1. K₀.₅Ag₀.₅SbO₃–K₀.₅Na₀.₅TaO₃ heterointerface grown on KNbO₃(001): an ML model of a dielectric-dependent hybrid + spin-orbit coupling (remark: this method failed a lab check) conduction band offset E_c(K₀.₅Na₀.₅TaO₃) − E_c(K₀.₅Ag₀.₅SbO₃) 2.2 eV
2. SrGeO₃–Ba₀.₅Sr₀.₅TiO₃ heterointerface grown on KTa₀.₅Nb₀.₅O₃(001): an ML model of a dielectric-dependent hybrid + spin-orbit coupling (remark: this method failed a lab check) conduction band offset E_c(Ba₀.₅Sr₀.₅TiO₃) − E_c(SrGeO₃) 1.2 eV
3. β-Al₀.₇₅Ga₁.₂₅O₃–β-Al₀.₂₅In₀.₂₅Y₁.₅S₃ heterointerface grown on β-Al₁.₂₅In₀.₅Ga₀.₂₅O₃(−201): an ML model of a dielectric-dependent hybrid + spin-orbit coupling (remark: this method failed a lab check) conduction band offset E_c(β-Al₀.₂₅In₀.₂₅Y₁.₅S₃) − E_c(β-Al₀.₇₅Ga₁.₂₅O₃) 0.0 eV
4. SrHf0.5Ge0.5O3/NaSbO3 on NdGaO3(001): an ML model of a dielectric-dependent hybrid + spin-orbit coupling (remark: this method failed a lab check) conduction band offset E_c(NaSbO₃) − E_c(SrHf₀.₅Ge₀.₅O₃) -3.9 eV